## Co2MgAgSb2 in Pmn2_1
ML-r²SCAN results
elastic constant C44: 43.6 GPa

## Au2ZnF8 in P2_1/c
ML-r²SCAN results
elastic constant C44: 17.4 GPa

## CaCu6GeIr4Pd in I4_1md
ML-r²SCAN results
elastic constant C44: 66.7 GPa

## MnAuCa2 in Amm2
ML-r²SCAN results
elastic constant C44: 21.6 GPa

## Ca3Pt6Zn2 in P-6m2
ML-r²SCAN results
elastic constant C44: 35.4 GPa

## SiSn2AsPt10 in F-43m
ML-r²SCAN results
elastic constant C44: 45.8 GPa

## Pd3Ag7Ga3In4 in I4_122
ML-r²SCAN results
elastic constant C44: 29.2 GPa

## Bi4AsPSe7 in P2_12_12_1
ML-r²SCAN+rVV10 results
elastic constant C44: 12.3 GPa

## W4CrNb7Ta12 in Cmmm
ML-r²SCAN results
elastic constant C44: 58.7 GPa

## CoSi3Ni2Pt12 in Fmmm
ML-r²SCAN results
elastic constant C44: 75.0 GPa

## Tl2Se3 in Cmc2_1
ML-r²SCAN+rVV10 results
elastic constant C44: 6.0 GPa

## Sr4OF6 in P6_3mc
ML-r²SCAN results
elastic constant C44: 29.0 GPa